Within ML-hybrid DFT (HSE06), LaY2Pt3Sb3 in #156 is found to have a high-frequency dielectric constant of 16.